Cu<sub>5</sub>Pt<sub>6</sub>Ti in Cmmm, orthorhombic | ML-r2SCAN meta-GGA | plasma energy ħω_p 5.01 eV
Ru<sub>5</sub>Zr<sub>2</sub>B<sub>2</sub>P in P4/mbm, tetragonal | ML-r2SCAN meta-GGA | plasma energy ħω_p 2.99 eV
Ni<sub>2</sub>RhGe<sub>2</sub> in I4/mmm, tetragonal | ML-r2SCAN meta-GGA | plasma energy ħω_p 4.52 eV
YRhGa3 in I4mm | ML-r2SCAN meta-GGA | plasma energy ħω_p 5.28 eV